Surrogate-model predictions

Task: estimate the ML-predicted r²SCAN+rVV10 result for NiS(02-21) covered by Ti2Se(100).
Answer: W_sep 3.2 J m-2